Estimates from a network trained on simulations for real and hypothetical materials

| Crystal | Functional | Remark | Barrier height for holes going from the first layer to the second layer [eV] |
|---|---|---|---|
| AlAsP (P content 62.5%)/GaAs heterostructure, (001) orientation, at the in-plane lattice constant of AlAs0.8125Sb0.1875 | ML-HSE06 with spin–orbit coupling | this method failed a lab check | -0.7 |